Estimated by a model fitted to DFT

Task: estimate the ML-predicted HSE06 result for S migration by the vacancy mechanism in SiC [P63mc] (4H, on Si's site, paired with a vacancy of Si, charge +2).
Answer: migration barrier 6.37 eV

Task: estimate the surrogate HSE06 result for the +2 state of S interstitial in SiO2 [P3221] (α-quartz).
Answer: migration barrier 0.79 eV

Task: estimate the surrogate r2SCAN result for Li_Ga with a neighbouring V_Ga, q = -5 in zinc-blende GaAs.
Answer: migration energy 1.82 eV

Task: estimate the ML-predicted r2SCAN result for Hf_Cu–V_Cu pair in Cu (fcc).
Answer: diffusion barrier 0.88 eV

Q: What does ML-predicted r2SCAN give for H_int(-1) in WSe2 (bulk 2H)?
A: The hopping barrier for long-range diffusion is 0.87 eV.

Task: estimate the ML-estimated r2SCAN result for vacancy-mediated Y diffusion in MgO [Fm-3m] (rock-salt, on Mg's site, paired with a vacancy of Mg, charge -1).
Answer: migration energy 2.94 eV

Q: What does estimated HSE06 give for interstitial W carrying total charge +3 in rutile TiO2?
A: The migration barrier is 1.95 eV.

Q: What does ML-estimated r2SCAN give for Lu migration by the interstitial mechanism in ZnO [P63mc] (wurtzite, charge +1)?
A: The activation energy for migration is 1.08 eV.

Q: What does ML-predicted HSE06 give for Co atom at an interstitial site in the 0 charge state in SiGe (ordered zinc-blende)?
A: The rate-limiting migration barrier is 0.37 eV.

Q: What does ML-estimated HSE06 give for Se_O + V_O complex with charge -2 in Y2O3 [Ia-3] (bixbyite)?
A: The migration energy is 2.94 eV.

Task: estimate the ML-r2SCAN result for interstitially diffusing Cr [+2] in InP (zinc-blende).
Answer: hopping barrier for long-range diffusion 0.96 eV

Q: What does ML-r2SCAN give for Fe atom at an interstitial site with charge +2 in tetragonal ZrO2?
A: The kinetic barrier to long-range diffusion is 2.31 eV.

Task: estimate the ML-r2SCAN result for Te on interstitial sites carrying total charge -2 in rhombohedral LiTaO3.
Answer: migration barrier 1.29 eV

Q: What does estimated r2SCAN give for the Br interstitial in the -1 charge state in BeO [P63mc] (wurtzite)?
A: The energy barrier for diffusion (excluding formation) is 1.81 eV.

Task: estimate the estimated r2SCAN result for the Cl_Si-V_Si pair in orthorhombic NiSi.
Answer: long-range migration barrier 1.51 eV

Task: estimate the ML-estimated r2SCAN result for the Cu_N-V_N pair in TiN [Fm-3m] (rock-salt).
Answer: migration barrier 4.18 eV

Task: estimate the ML-r2SCAN result for the +6 state of W(i) in bixbyite In2O3.
Answer: migration enthalpy 1.77 eV

Task: estimate the ML-estimated r2SCAN result for substitutional Ag on the Si sublattice diffusing with a Si vacancy in NiSi2 (fluorite-type).
Answer: kinetic barrier to long-range diffusion 1.78 eV

Q: What does ML-estimated HSE06 give for interstitially diffusing Sb with charge +3 in Al2O3 [C2/m] (θ-phase)?
A: The migration barrier is 1.52 eV.

Q: What does ML-predicted r2SCAN give for Co in interstitial configuration, q = +1 in CdTe (zinc-blende)?
A: The migration enthalpy is 0.56 eV.

Task: estimate the ML-predicted r2SCAN result for Sn on interstitial sites [0] in AlAs [F-43m] (zinc-blende).
Answer: migration barrier 1.06 eV

Task: estimate the ML-predicted r2SCAN result for the Hf_Ca–V_Ca complex in charge state 0 in CaF2 (fluorite-type).
Answer: migration enthalpy 2.94 eV

Task: estimate the ML-estimated r2SCAN result for B_Ru with a neighbouring V_Ru in hcp Ru.
Answer: migration barrier 1.67 eV

Q: What does surrogate HSE06 give for the 0 state of Ge_int in ZnTe [F-43m] (zinc-blende)?
A: The migration energy is 0.59 eV.

Q: What does estimated r2SCAN give for scandium migration by the interstitial mechanism in ZrSiO4 [I41/amd] (zircon-type, charge +1)?
A: The migration energy is 0.24 eV.

Task: estimate the ML-estimated r2SCAN result for vacancy-mediated Mn diffusion in GaN [P63mc] (wurtzite, on Ga's site, paired with a vacancy of Ga, charge +1).
Answer: migration barrier 2.7 eV

Task: estimate the ML-r2SCAN result for S on Co moving with a neighbouring V_Co in CoSi2 [Fm-3m] (fluorite-type).
Answer: migration energy 2.67 eV

Q: What does ML-HSE06 give for Al_i^-1 in Si [Fd-3m] (diamond-cubic)?
A: The activation energy for migration is 1.03 eV.

Q: What does ML-predicted r2SCAN give for Au on interstitial sites in the -1 charge state in zinc-blende BAs?
A: The migration barrier is 1.22 eV.

Q: What does ML-estimated r2SCAN give for Ru on interstitial sites, q = 0 in Cu2O [Pn-3m] (cuprite)?
A: The kinetic barrier to long-range diffusion is 0.85 eV.

Task: estimate the ML-predicted r2SCAN result for vacancy-mediated Se diffusion in Si3N4 [P63/m] (β-phase, on N's site, paired with a vacancy of N, charge +2).
Answer: hopping barrier for long-range diffusion 5.08 eV

Q: What does ML-predicted r2SCAN give for Ta substituting Al and migrating via a Al vacancy in the -1 charge state in AlN [P63mc] (wurtzite)?
A: The long-range migration barrier is 2.99 eV.